## Y8FeCoRh6 (space group I4/mmm)
ML-DFT (r2SCAN) results
B/G ratio: 2.35